Surrogate-model predictions

[estimated DFT-HSE06] diamond-cubic Ge (space group Fd-3m), Al on Ge's site next to interstitial Fe: binding energy (positive if they attract) (Fermi level at mid-gap) = 0.55 eV
[ML-estimated DFT-HSE06] m-ZrO2, (Cl_i + Ge_Zr) complex (remark: shallow levels aren't counted): transition level below conduction band (-2/-3) = 1.15 eV